A fitted model's guesses for materials that may not exist (not calculations)

Within ML-r²SCAN, BaLaMgRuO6 (Cm) is found to have a bulk modulus of 148 GPa.